Rough figures, taken from calculations and perturbed at random.

In approximate DFT-r2SCAN, the diffusion activation energy associated with vacancy-mediated vanadium diffusion on the Au sublattice in Au (No. 225, fcc) is about 1.53 eV.
Checked the approximate PBE0 metastable (2+/1+) charge transition level above the VBM for a defect pair of interstitial O and Zr-site Hf (O_i–Hf_Zr) in monoclinic ZrO2 and got about 1.20 eV.
For crystalline PtRu deposited on HfO2 (remark: a learned potential made the glass), the approximate DFT-r2SCAN unrelaxed Wad is 2.21 J/m^2.
With approximate r2SCAN+rVV10 with HSE06 band edges, the conduction band discontinuity ΔEc (positive if higher in La2TiO5) for the La2TiO5 (001) [Pnma]/CaF2 (110) [Fm-3m] heterointerface is -1.49 eV.
If you need the (5+/3+) charge transition level below the CBM for a defect pair of Hf-site Ta and O-site C (TaHf–CO) in HfO2 (No. 29) (remark: the host may rearrange around C_O–Ta_Hf(+5)), approximate DFT-HSE06 gives 3.58 eV.
Density functional theory with approximate DFT-HSE06 puts the binding energy (energy released on pairing) for Cl_C^• + Ga_Si′ ⇌ (Cl_C-Ga_Si)^× for a defect pair of Si-site Ga and C-site Cl (GaSi–ClC) in 4H-SiC (No. 186) at 1.06 eV.
If you need the work of separation per unit area for YSi2 (001) [I4_1/amd] grown on W (100) [Pm-3n], approximate r2SCAN+rVV10 gives about 4.03 J/m^2.
The binding energy (energy released on pairing) for O_As^• + v_Al′′′ ⇌ (O_As-v_Al)′′ obtained with approximate DFT-r2SCAN for a defect pair of a missing Al atom and As-site O (VAl–OAs) in zinc-blende AlAs (remark: v_Al can rearrange into a lower defect) is 2.6 eV.
Estimated metastable (4-/5-) charge transition level above the VBM for a defect pair of Hf-site W and Hf-site Sr (WHf–SrHf) in ordered Hf0.5Zr0.5O2 (No. 7, ordered alloy) (remark: some electrons of Sr_Hf–W_Hf(-5) may be the host's own; Sr_Hf–W_Hf(-5) may not be converged) (approximate DFT-HSE06): about 5.08 eV.
With approximate DFT-HSE06, the binding energy (energy released on pairing) for neutral pair from neutral constituents for a defect pair of Mg-site Sc and Mg-site Sc (ScMg–ScMg) in MgO (No. 225) is about 0.99 eV.
This section concerns a defect pair of a Cu interstitial defect and Hf-site La (Cu_i–La_Hf) in m-HfO2, whose metastable (0/1-) charge transition level above the VBM in approximate DFT-HSE06 is 5.4 eV.
For reference, the approximate r2SCAN (VASP, relaxed, k points: 6) segregation energy with respect to a bulk site for the P-on-Si defect in atomic layer 5 (site 1, next to 4 Si atoms) of the Si/amorphous Ti0.50Si0.50 junction, sample 17 is about -0.3 eV.
The approximate DFT-r2SCAN result for the metastable (3-/4-) charge transition level above the VBM of interstitial N next to interstitial N in wurtzite AlN (P63mc) (remark: the host may rearrange around N_i–N_i(-4); N_i–N_i(-4) may not be converged) is about 3.79 eV.
